According to ML-r²SCAN, monoclinic ordered Ni₃As₁.₅Sb₀.₅ in C2, no. 5 has a modulus of rigidity (G) of 54 GPa.
At the ML-r²SCAN level, triclinic ordered Sn₀.₈₇₅Si₀.₁₂₅O₅S in P-1, no. 2 shows a modulus of rigidity (G) of 30.8 GPa.
According to ML-r²SCAN, tetragonal Cr-Mn-Co-Zn compound CrMnCo₄Zn₂ in P4/mmm, no. 123 has a modulus of rigidity (G) of 85 GPa.
At the ML-r²SCAN level, trigonal RbTa₈N₄Se₈ in P3m1, no. 156 shows a modulus of rigidity (G) of 25.5 GPa.
At the ML-r²SCAN level, orthorhombic Ni-Ir-Pt compound NiIrPt₂ in Cmmm, no. 65 shows a modulus of rigidity (G) of 125 GPa.
According to ML-r2SCAN+rVV10, C11H13N5 in P-1 has a modulus of rigidity (G) of 5.2 GPa.
According to ML-r²SCAN, triclinic tin tungsten oxide (Sn₂W₃O₈) in P1, no. 1 has a modulus of rigidity (G) of 36.1 GPa.
At the ML-r²SCAN level, monoclinic cesium potassium zinc sulfide (CsK₃ZnS₃) in Cc, no. 9 shows a modulus of rigidity (G) of 9.1 GPa.
At the ML-r²SCAN level, monoclinic KSiAsTe in P2₁/c, no. 14 shows a modulus of rigidity (G) of 8.9 GPa.
According to ML-r²SCAN, hexagonal La₃RhIrPdSi₃ in P-6, no. 174 has a modulus of rigidity (G) of 38.8 GPa.
At the ML-r2SCAN+U level, tetragonal titanium tin oxide (Ti₃Sn₂O₁₀) in P4₁2₁2, no. 92 shows a modulus of rigidity (G) of 90 GPa.
At the ML-r²SCAN level, monoclinic ordered In₀.₃₇₅Ga₀.₆₂₅Sb₀.₆₂₅As₀.₃₇₅ in C2/m, no. 12 shows a modulus of rigidity (G) of 30.6 GPa.
According to ML-PBEsol, orthorhombic tantalum gold nitride (Ta₃AuN) in Cmcm, no. 63 has a modulus of rigidity (G) of 92 GPa.
At the ML-r²SCAN level, ScPd3Zn2 in P4/mmm shows a modulus of rigidity (G) of 42.9 GPa.
According to ML-r²SCAN, YSeF in P4/nmm has a modulus of rigidity (G) of 53 GPa.
According to ML-r²SCAN, monoclinic cobalt gold telluride (CoAu₂Te₅) in C2, no. 5 has a modulus of rigidity (G) of 16.7 GPa.
At the ML-r²SCAN level, rhombohedral Ac₂La₂NdYH₁₈ in R-3, no. 148 shows a modulus of rigidity (G) of 36.8 GPa.
At the ML-r²SCAN level, rhombohedral Ti₁₁SiAg₂Te₂S₃ in R-3m, no. 166 shows a modulus of rigidity (G) of 57 GPa.
At the ML-r²SCAN level, Ni21Bi2B3Pd3 in Imm2 shows a modulus of rigidity (G) of 65 GPa.
At the ML-r²SCAN level, rhombohedral Mg₂Cu₄AgIrRh₄ in R-3m, no. 166 shows a modulus of rigidity (G) of 64 GPa.
At the ML-r²SCAN level, BaPd2O6 in P-31m shows a modulus of rigidity (G) of 31.9 GPa.
According to ML-r²SCAN, orthorhombic scandium zinc oxide (Sc₃ZnO) in Cmcm, no. 63 has a modulus of rigidity (G) of 68 GPa.
According to ML-r²SCAN, tetragonal zirconium rhodium zinc silicide (ZrRh₄Zn₂Si) in P4/mmm, no. 123 has a modulus of rigidity (G) of 76 GPa.
At the ML-r²SCAN level, triclinic La₈Y₇IO₃₂ in P1, no. 1 shows a modulus of rigidity (G) of 53 GPa.